Estimates for ideal, clean interfaces

compound	functional	remark	work of separation W_sep [J/m²]
P63mc Ru7B3(0001) on Fm-3m Al(111)	surrogate r2SCAN+rVV10	-	4.97
trigonal TiSe2(0001) on a rhombohedral Sr3P2O8(01-12) substrate	surrogate r2SCAN+rVV10	this method failed a lab check: work of separation	0.28